Learned estimates of DFT results for materials that may not exist (not first-principles results):

When GaSn2CuNi4 (#166) is calculated with ML-DFT (r2SCAN), the ρλ along the most favorable axis is 8.2 ×10⁻¹⁶ Ω m². We ran ML-DFT (r2SCAN) on Ca2MgAu3Ga4 (P-4m2) and found that its interband contribution to ε2 at 1 eV is 21.6. When NbYGeC (#164) is calculated with ML-DFT (r2SCAN), the −ε′/ε″ (633 nm) is 0.02. We ran ML-r²SCAN+rVV10 on BaAs2O4 (#12) and found that its predicted aV (lowest direct gap) is 1.16 eV. We ran ML-r²SCAN+rVV10 on ThHg3Te2Cl6 (#14) and found that its density is 6.05 g/cm³. We ran ML-DFT (r2SCAN) on TlCa3Si3Te2As4N3 (#1) and found that its longitudinal piezoelectric d constant maximised over direction is 10.6 pC/N. When Ba2AuNbO6 (P63/mmc) (at 300 K) is calculated with ML-DFT (r2SCAN), the ω at 90% κph accumulation is 241 cm-1. We ran ML-r²SCAN+rVV10 and HSE06 on Mg3SnSe2S2 (Pmm2) and found that its maximum g33 over all directions is 119 mV m/N.